ML-r2SCAN predicts that Bi3O3Sn (R-3) has a rigidity modulus of 16.5 GPa.
ML-r2SCAN predicts that Ni7Si2Sb (I4/mmm, tetragonal) has a rigidity modulus of 74 GPa.
ML-r2SCAN+U gives Al3MoO6 (P2_1/m, monoclinic) a rigidity modulus of 88 GPa.
ML-r2SCAN gives YZrGa4 (Imm2, orthorhombic) a rigidity modulus of 66 GPa.
ML-r2SCAN predicts that Y8Sc23VO48 (P2, monoclinic) has a rigidity modulus of 79 GPa.
ML-r2SCAN gives Al2In8Ga (P4/mmm, tetragonal) a rigidity modulus of 6.8 GPa.
ML-r2SCAN predicts that LaZn4Co3 (P4/mmm, tetragonal) has a rigidity modulus of 34.8 GPa.
ML-r2SCAN gives Y2ScInTe4Rh2 (I4/mmm, tetragonal) a rigidity modulus of 31.6 GPa.
ML-r2SCAN gives Bi12GaO20 (I23, cubic) a rigidity modulus of 31.0 GPa.
ML-r2SCAN predicts that TiVIr2 (Amm2) has a rigidity modulus of 111 GPa.
ML-r2SCAN predicts that CaAl2Tl5 (P4mm, tetragonal) has a rigidity modulus of 10.5 GPa.
ML-r2SCAN predicts that TlGeAsO4 (P2_1, monoclinic) has a rigidity modulus of 14.2 GPa.
ML-r2SCAN predicts that MnRu6Bi (Fm-3m) has a rigidity modulus of 101 GPa.
ML-PBEsol predicts that PtNi2Ge2P (Pnma, orthorhombic) has a rigidity modulus of 66 GPa.
ML-r2SCAN predicts that LaNiPdZn (R3m, rhombohedral) has a rigidity modulus of 28.9 GPa.
ML-r2SCAN+U predicts that Sr16V7MoO32 (P-1) has a rigidity modulus of 77 GPa.